Machine-learning estimates, not calculations

At the ML-HSE06 level, C substituting for O beside Ba replacing a Zr atom in m-ZrO2 (remark: shallow levels aren't counted) shows a transition level above valence band (-2/-4) of 4.21 eV. At the estimated HSE06 level, a nearest-neighbor pair of an extra, interstitial O atom and Be in place of one Ga atom in β-Ga2O3 in C2/m (remark: shallow levels aren't counted) shows a thermodynamic charge transition level (+2/+1) from the valence band of 0.53 eV. According to ML-predicted HSE06, a single N atom replacing O paired with W occupying one Al site at nearest-neighbour distance in α-Al2O3 (remark: shallow levels aren't counted) has a ε(0/-1) − E_V of 6.08 eV. At the ML-predicted HSE06 level, the Zr-on-Si substitution with Na substituting for Si as its nearest neighbour in α-quartz SiO2 (remark: shallow levels aren't counted) shows a location of ε(+1/0) above the valence band edge of 1.58 eV. According to ML-estimated HSE06, an empty N lattice site immediately neighbouring substitutional Ca on the Si site in Si2N2O in Cmc21 (remark: shallow levels aren't counted) has an energy of the +1/0 transition above the valence band top of 1.53 eV. At the surrogate HSE06 level, the nearest-neighbour pair of a single As atom replacing Te and one Ag atom in place of a host Cd atom in zinc-blende CdTe in F-43m (remark: shallow levels aren't counted) shows a (-1/-2) level measured from the valence band maximum of 0.69 eV. At the estimated HSE06 level, a complex of an Al_Ti substitution and sulfur on the oxygen site in anatase TiO2 (remark: shallow levels aren't counted) shows a transition level above valence band (+7/+5) of 1.23 eV. According to ML-estimated HSE06, F on O's site next to Li on In's site in bixbyite In2O3 (remark: shallow levels aren't counted) has a transition level for +2/+1 relative to the VBM of 0.22 eV.